Estimated by a model fitted to DFT

With ML-hybrid DFT (HSE06), we obtain for a defect pair of Hf replacing Al and W replacing Al (Hf_Al–W_Al) in w-AlN a binding energy (positive if they attract) (Fermi level at the valence band's top) of -1.62 eV.
With surrogate hybrid DFT (HSE06), we obtain for N on Te's site next to interstitial Be in zinc-blende CdTe (space group F-43m) a binding energy (positive if they attract) (N_Te(-1) + Be_i(+2) → N_Te–Be_i(+1)) of 1.44 eV.
With ML-hybrid DFT (HSE06), we obtain for a defect pair of a C interstitial defect and a C interstitial defect (Cᵢ–Cᵢ) in zinc-blende ZnSe a binding energy (positive if they attract) (C_i(0) + C_i(+1) → C_i–C_i(+1)) of 2.16 eV.
Calculations on a defect pair of P replacing O and Sc replacing Sn (P_O–Sc_Sn) in cassiterite (SnO₂) with estimated hybrid DFT (HSE06) yield a binding energy (positive if they attract) (Fermi level at the conduction band's bottom) of -0.31 eV.
Calculations on Cu on Y's site next to Hf on Y's site in cubic Y2O3 (space group Ia-3) with surrogate hybrid DFT (HSE06) yield a binding energy (positive if they attract) (Cu_Y(0) + Hf_Y(+1) → Cu_Y–Hf_Y(+1)) of 0.32 eV.
With estimated hybrid DFT (HSE06), we obtain for In on Ga's site next to Sn on Ga's site in wurtzite GaN (space group P63mc) a binding energy (positive if they attract) (Fermi level at mid-gap) of -0.02 eV.
With ML-predicted hybrid DFT (HSE06), we obtain for a defect pair of a Co interstitial defect and a Cu interstitial defect (Coᵢ–Cuᵢ) in diamond cubic Si (space group Fd3̄m) a binding energy (positive if they attract) (Co_i(0) + Cu_i(0) → Co_i–Cu_i(0)) of 0.64 eV.
With surrogate hybrid DFT (HSE06), we obtain for a defect pair of Be replacing W and Sn replacing W (Be_W–Sn_W) in 2H-WS₂ (space group P6₃/mmc) a binding energy (positive if they attract) (between neutral defects) of 0.67 eV.
With ML-predicted hybrid DFT (HSE06), we obtain for a defect pair of Sn replacing Si and Zr replacing Si (Sn_Si–Zr_Si) in β-Si₃N₄ (space group P6₃/m) a binding energy (positive if they attract) (Sn_Si(0) + Zr_Si(0) + h⁺ → Sn_Si–Zr_Si(+1)) of -0.09 eV.
Calculations on a defect pair of Be replacing Hf and an O-site vacancy (Be_Hf–V_O) in m-HfO₂ with surrogate hybrid DFT (HSE06) yield a binding energy (positive if they attract) (Be_Hf(-2) + v_O(+1) → Be_Hf–v_O(-1)) of 1.27 eV.
Calculations on a defect pair of Sr replacing Si and a H interstitial defect (Sr_Si–Hᵢ) in tetragonal ZrSiO₄ (space group I4₁/amd) with estimated hybrid DFT (HSE06) yield a binding energy (positive if they attract) (Sr_Si(-1) + H_i(+1) → Sr_Si–H_i(0)) of 1.28 eV.
With ML-hybrid DFT (HSE06), we obtain for a defect pair of Li replacing In and Lu replacing In (Li_In–Lu_In) in bixbyite In₂O₃ a binding energy (positive if they attract) (Li_In(-2) + Lu_In(0) → Li_In–Lu_In(-2)) of 0.11 eV.
With ML-estimated hybrid DFT (HSE06), we obtain for a defect pair of In replacing Si and In replacing Si (In_Si–In_Si) in zinc-blende SiGe (ordered mixed crystal) a binding energy (positive if they attract) (between neutral defects) of -0.13 eV.
Calculations on F on O's site next to interstitial Cl in cubic Sc2O3 (space group Ia-3) with estimated hybrid DFT (HSE06) yield a binding energy (positive if they attract) (between neutral defects) of 2.28 eV.
With ML-hybrid DFT (HSE06), we obtain for a defect pair of Cu replacing Zn and a Ni interstitial defect (Cu_Zn–Niᵢ) in wurtzite ZnO (space group P6₃mc) a binding energy (positive if they attract) (between neutral defects) of 0.97 eV.
With estimated hybrid DFT (HSE06), we obtain for a defect pair of Br replacing F and a Ca-site vacancy (Br_F–V_Ca) in cubic CaF₂ (space group Fm3̄m) a binding energy (positive if they attract) (Br_F(+1) + v_Ca(0) → Br_F–v_Ca(+1)) of 4.33 eV.
With ML-estimated hybrid DFT (HSE06), we obtain for a defect pair of a Cr interstitial defect and a H interstitial defect (Crᵢ–Hᵢ) in rutile TiO₂ a binding energy (positive if they attract) (Cr_i(0) + H_i(0) → Cr_i–H_i(0)) of 0.19 eV.
Calculations on a defect pair of Li replacing Al and S replacing O (Li_Al–S_O) in rhombohedral perovskite LaAlO₃ with ML-hybrid DFT (HSE06) yield a binding energy (positive if they attract) (between neutral defects) of 2.92 eV.
With ML-estimated hybrid DFT (HSE06), we obtain for a defect pair of N replacing Si and S replacing C (N_Si–S_C) in 4H-SiC a binding energy (positive if they attract) (Fermi level at the conduction band's bottom) of 2.74 eV.
Calculations on Ta on Zr's site next to interstitial Cr in monoclinic ZrO2 (space group P21/c) with ML-predicted hybrid DFT (HSE06) yield a binding energy (positive if they attract) (Ta_Zr(+1) + Cr_i(+3) → Ta_Zr–Cr_i(+4)) of -0.46 eV.
With estimated hybrid DFT (HSE06), we obtain for a defect pair of Mn replacing In and Mn replacing In (Mn_In–Mn_In) in zinc-blende InP a binding energy (positive if they attract) (Fermi level at the conduction band's bottom) of -0.14 eV.
With ML-predicted hybrid DFT (HSE06), we obtain for a defect pair of a substitutional Co impurity and a substitutional Ga impurity (Co_Ge–Ga_Ge) in diamond-cubic Ge a binding energy (positive if they attract) (Fermi level at the conduction band's bottom) of -0.22 eV.
Calculations on a defect pair of C replacing Zr and Li replacing Zr (C_Zr–Li_Zr) in monoclinic HfZrO₄ (space group Pc) (ordered mixed crystal) with ML-predicted hybrid DFT (HSE06) yield a binding energy (positive if they attract) (Fermi level at mid-gap) of 0.85 eV.
Calculations on a defect pair of Ga replacing B and a Li interstitial defect (Ga_B–Liᵢ) in h-BN with ML-predicted hybrid DFT (HSE06) yield a binding energy (positive if they attract) (Ga_B(0) + Li_i(-1) → Ga_B–Li_i(-1)) of 3.23 eV.
Calculations on a defect pair of N replacing O and Zr replacing Sn (N_O–Zr_Sn) in alpha-SnO with estimated hybrid DFT (HSE06) yield a binding energy (positive if they attract) (between neutral defects) of 0.21 eV.
With ML-hybrid DFT (HSE06), we obtain for S on O's site next to interstitial O in β-Ga2O3 (space group C2/m) a binding energy (positive if they attract) (S_O(+4) + O_i(+1) → S_O–O_i(+5)) of 1.26 eV.
With surrogate hybrid DFT (HSE06), we obtain for a defect pair of Li replacing Mg and a Cu interstitial defect (Li_Mg–Cuᵢ) in cubic MgO (space group Fm3̄m) a binding energy (positive if they attract) (Fermi level at mid-gap) of 0.95 eV.
With ML-hybrid DFT (HSE06), we obtain for a defect pair of B replacing Si and Sr replacing Si (B_Si–Sr_Si) in alpha-quartz SiO₂ (space group P3₂21) a binding energy (positive if they attract) (B_Si(-1) + Sr_Si(-1) → B_Si–Sr_Si(-2)) of 0.68 eV.
With surrogate hybrid DFT (HSE06), we obtain for a defect pair of Hf replacing Ti and Mg replacing Ti (Hf_Ti–Mg_Ti) in tetragonal SrTiO₃ a binding energy (positive if they attract) (Hf_Ti(0) + Mg_Ti(0) → Hf_Ti–Mg_Ti(0)) of 0.03 eV.
Calculations on a defect pair of Sr replacing Al and Te replacing As (Sr_Al–Te_As) in zinc-blende AlAs with ML-hybrid DFT (HSE06) yield a binding energy (positive if they attract) (Fermi level at the conduction band's bottom) of 0.54 eV.
With ML-estimated hybrid DFT (HSE06), we obtain for Au on C's site next to Ge on C's site in C (space group Fd-3m) a binding energy (positive if they attract) (Au_C(-2) + Ge_C(0) → Au_C–Ge_C(-2)) of 0.06 eV.
Calculations on N on O's site next to W on Si's site in HfSiO4 (space group I41/amd) with surrogate hybrid DFT (HSE06) yield a binding energy (positive if they attract) (Fermi level at the conduction band's bottom) of -1.17 eV.